Surrogate-model predictions

{"compound": "α-quartz SiO2", "system": "nearest-neighbor pair of Sr in place of one Si atom and Hf at a Si site", "method": "ML-predicted HSE06", "defect-pair binding energy for Hf_Si(0) + Sr_Si(+2) → Hf_Si–Sr_Si(+2) [eV]": 0.74}
{"compound": "baddeleyite (ZrO2)", "system": "nearest-neighbor pair of W at a Zr site and a Nb atom occupying a Zr site", "method": "estimated HSE06", "complex binding energy for total charge +1 [eV]": 0.08}
{"compound": "α-Al2O3", "system": "interstitial W, q = +1", "method": "surrogate r2SCAN", "migration barrier [eV]": 2.7}
{"compound": "4H-SiC", "system": "Mn at an interstitial site next to substitutional N on the C site", "method": "estimated HSE06", "binding energy (positive if they attract) (N_C(+1) + Mn_i(0) → N_C–Mn_i(+1)) [eV]": 0.31}
{"compound": "silicon", "system": "Ga on Si's site next to interstitial N", "method": "ML-estimated HSE06", "defect-pair binding energy for Ga_Si(-1) + N_i(+1) → Ga_Si–N_i(0) [eV]": 0.93}
{"compound": "monoclinic HfO2", "system": "Na on Hf's site next to interstitial O", "method": "estimated HSE06", "remark": "shallow levels aren't counted", "transition level for 0/-1 relative to the VBM [eV]": 1.19}
{"compound": "wurtzite GaN", "system": "complex of Se substituting for N and a Ga_i interstitial", "method": "estimated HSE06", "reaction energy gain for Se_N(+1) + Ga_i(+1) → Se_N–Ga_i(+2) [eV]": -0.32}
{"compound": "InGaZnO4", "space_group": "P2/m", "system": "nearest-neighbour pair of substitutional Mg on the Zn site and substitutional Nb on the Ga site, an ordered alloy", "method": "ML-HSE06", "complex binding energy for total charge +2 [eV]": 0.07}